Estimates, from a fitted model

# ML-estimated tensile modulus [GPa]; ML-estimated Debye temperature Θ_D [kelvins]; ML-estimated enthalpy of formation [eV per atom]; ML-estimated compression modulus [gigapascals]
Ti0.89V0.11C: 464 910 -0.93 248
TaO0.94S0.06: 307 380 -1.82 273
C7N3V4Zr6 (#225): 397 680 -1.08 236
Cu3.04Al0.88Ta0.064Nb0.016: 152 350 -0.17 134
Al2Se2Y (#127): 76 280 -1.22 59
Ti3Si0.49Ge0.51C2: 318 730 -0.90 172
Ga4O7Sn: 90 370 -2.08 81
Ce0.06Eu0.94: 20.2 120 -0.07 12.1